Learned estimates of DFT results (not calculations).

[ML-r2SCAN+rVV10] ThRh₃(100)/Hf₅Al₃N(10-10): contact potential = 0.1 eV
[ML-r2SCAN+rVV10] WP₂(010)/PtSi(011), coincidence cell 2: contact potential = 0.0 eV
[ML-r2SCAN+rVV10] In(110)/Ru(0001): contact potential = -1.1 eV
[ML-r2SCAN+rVV10] Cr(100)/cubic La(100): contact potential = 0.9 eV
[ML-r2SCAN+rVV10] Pt₃Si(11-1)/Ti(10-10): contact potential = 1.4 eV
[ML-r2SCAN+rVV10] YH₂(111)/YPo(100): contact potential = -0.4 eV
[ML-r2SCAN+rVV10] Mg(0001)/HfW₂(100): contact potential = -0.3 eV
[ML-r2SCAN+rVV10] NbSi₂(0001)/cubic TaN(100), coincidence cell 2: contact potential = 1.0 eV
[ML-r2SCAN+rVV10] PtCoO₂(0001)/YNi₂(111), coincidence cell 3: contact potential = 2.3 eV
[ML-r2SCAN+rVV10] ZrSi₂(001)/Ru₂B₃(10-12): contact potential = -0.6 eV
[ML-r2SCAN+rVV10] Pt(111)/Fe₂B(101): contact potential = 1.7 eV
[ML-r2SCAN+rVV10] I41md TaAs(001) on Pm-3m TmMg(110): contact potential = 0.6 eV
[ML-r2SCAN+rVV10] Nb₂C(201)/YH₂(110): contact potential = 2.2 eV
[ML-r2SCAN+rVV10] K(110)/NiGe(001), coincidence cell 2: contact potential = -2.2 eV
[ML-r2SCAN+rVV10] monoclinic MoO₂(010)/PdCoO₂(0001): contact potential = 1.7 eV
[ML-r2SCAN+rVV10] Al(100)/CuAl₂(110): contact potential = -0.1 eV